Surrogate-model predictions

crystal & functional & remark & interfacial work of separation [J m-2] \\
\hline
MgTe$_2$O$_5$(010) [Pbcn] covered by Pt$_6$Si$_5$(001) [P2$_1$/m] & ML-r2SCAN+rVV10 & this method failed a lab check: work of separation & 1.25 \\
HfSiO$_4$(101) [I4$_1$/amd] covered by MgAg(110) [Pm$\bar{3}$m] & ML-r2SCAN+rVV10 & this method failed a lab check: work of separation & 1.65 \\
AlP(111)A [F$\bar{4}$3m] covered by V$_2$AlC(0001) [P6$_3$/mmc] & ML-r2SCAN+rVV10 & this method failed a lab check: work of separation & 3.24 \\
Pd(100) [Fm$\bar{3}$m] covered by MoP(0001) [P$\bar{6}$m2] & ML-r2SCAN+rVV10 & - & 5.02 \\
film of Ni(001) on fluorite-structured PbF$_2$(110) & ML-r2SCAN+rVV10 & this method failed a lab check: a work of adhesion's change between two substrates & 0.9 \\
Pbam PbZrO3(001) on Fm-3m SnF3(100) & ML-r2SCAN+rVV10 & - & 0.99 \\
film of Pt(001) on α-MoB-structured MoB(110) & ML-r2SCAN+rVV10 & this method has passed no lab check, and failed one on pairs that react & 4.54 \\
Fm-3m Pb(100) on P6/mmm YB2(10-10) & ML-r2SCAN+rVV10 & - & 2 \\
NdTe(100) [Fm$\bar{3}$m] covered by PtSe$_2$(0001) [P$\bar{3}$m1] & ML-r2SCAN+rVV10 & - & 0.93 \\
NdCuS$_2$(001) [P2$_1$/c] covered by Zr$_2$InN(10$\bar{1}$0) [P6$_3$/mmc] & ML-r2SCAN+rVV10 & this method failed a lab check: work of separation & 1.24 \\
Ni$_3$N(0001) [P6$_3$22] covered by CoS$_2$(100) [Pa$\bar{3}$] & ML-r2SCAN+rVV10 & - & 2.78 \\
Ru(0001) [P6$_3$/mmc] covered by MoP$_2$(010) [Cmc2$_1$] & ML-r2SCAN+rVV10 & - & 3.27 \\
TaSi$_2$(0001) [P6$_4$22] covered by FePt(101) [P4/mmm] & ML-r2SCAN+rVV10 & - & 4.52 \\
PbBr$_2$(100) [Pnma] covered by Ag(111) [Fm$\bar{3}$m] & ML-r2SCAN+rVV10 & this method failed a lab check: work of separation & 0.35 \\
MoS$_2$(0001) [R3m] covered by AuZn(100) [Pm$\bar{3}$m] & ML-r2SCAN+rVV10 & this method failed a lab check: work of separation & 0.91 \\
CdSnAs$_2$(100) [I$\bar{4}$2d] covered by NiAl(110) [Pm$\bar{3}$m] & ML-r2SCAN+rVV10 & this method failed a lab check: work of separation & 1.46 \\
GaPO$_4$(0001) [P3$_1$21] covered by MoO$_2$(100) [P4$_2$/mnm] & ML-r2SCAN+rVV10 & this method failed a lab check: work of separation & 1.52 \\
Ba$_2$BiSbO$_6$(11$\bar{2}$0) [R$\bar{3}$] covered by LaBO$_3$(101) [Pnma] & ML-r2SCAN+rVV10 & - & 0.84 \\
Bi(0001) on TaN-ended Ta2N(10−11) (ε-Fe2N structure) & ML-r2SCAN+rVV10 & this method has passed no lab check, and failed one on pairs that react & 1.32 \\
GdTaO$_4$(010) [P2/c] covered by YB$_4$(100) [P4/mbm] & ML-r2SCAN+rVV10 & this method failed a lab check: work of separation & 1.35 \\
BaTe(100) [Fm$\bar{3}$m] covered by BP(100) [F$\bar{4}$3m] & ML-r2SCAN+rVV10 & - & 0.98 \\
F-43m AlP(110) on Pnma YScO3(100) & ML-r2SCAN+rVV10 & - & 1.99 \\
Pm-3n Mo3Si(100) on Cmcm Zr3AlN(021) & ML-r2SCAN+rVV10 & - & 4.01 \\
TaB(001) [Cmcm] covered by V(110) [Im$\bar{3}$m] & ML-r2SCAN+rVV10 & - & 5.24 \\